About these data: all values are estimated by a machine-learned model of the named method and are neither calculated nor measured. Some random noise has been added.

The neutral-pair binding energy (positive when the pair is more stable than its separate neutral parts) obtained with ML-HSE06 for a complex of Be occupying one Ge site and the Sr-on-Si substitution at nearest-neighbour separation in SiGe (F-43m) is about 1.6 eV.
Next is a monovacancy with three S and one P substituted in its first shell in Si (remark: all defects neutral), where ML-HSE06 puts the overall binding energy at 9.8 eV.
The value we adopt for the ML-HSE06 capture energy (drop in energy on adding one neutral interstitial to the neutral cluster) of Ru at an interstitial site attached to a single Te3V defect in Ge (Fd-3m) is about 1.5 eV.
With ML-HSE06, the pair binding energy for a defect pair in SiGe, ordered as zinc blende (the real alloy is random) with Cr substituting for Ge next to Sc occupying one Si site (remark: all defects neutral) is 1.8 eV.
System: the Cr interstitial bound to a vacant site bordered by four Be in substitutional positions in silicon; functional: ML-HSE06; sequential binding energy (energy with which the preformed neutral cluster holds one further neutral interstitial): about 2.2 eV.
Next is vanadium on a host lattice site and a substitutional La atom side by side in Ge (Fd-3m) (remark: all defects neutral), where ML-HSE06 puts the defect-defect binding energy at 2.4 eV.
ML-HSE06 predicts the interstitial binding energy (relative to the existing neutral cluster and a distant neutral interstitial, positive if bound) for an interstitial Zr atom bound to a monovacancy with one In substituted in its first shell in germanium to be 2.4 eV.
The value we adopt for the ML-HSE06 pairwise binding energy of a complex of one Ag atom in place of a host Si atom and a single S atom replacing Si at nearest-neighbour separation in SiGe, ordered as zinc blende (the real alloy is random) (remark: all defects neutral) is 1.12 eV.
We report the ML-HSE06 defect-pair binding energy (all species neutral, positive for attraction) for SiGe (F-43m) containing a single Ru interstitial and F at an interstitial site as nearest neighbours as 1.1 eV.
What does ML-HSE06 give for the sequential binding energy (energy with which the preformed neutral cluster holds one further neutral interstitial) of a single Mn interstitial added to the vacancy-dopant cluster N4V in silicon? 0.7 eV.
We report the ML-HSE06 total vacancy-dopant binding energy for the vacancy-dopant cluster Zn2GaV in silicon (remark: all defects neutral) as 5.2 eV.
ML-HSE06 predicts the binding energy (neutral pair relative to its separate neutral parts, positive if bound) for germanium containing interstitial Nb and a single S interstitial as nearest neighbours to be 1.3 eV.
The value we adopt for the ML-HSE06 capture energy (drop in energy on adding one neutral interstitial to the neutral cluster) of silicon containing interstitial Mo attached to a vacancy whose nearest neighbours include four Al is 2.2 eV.
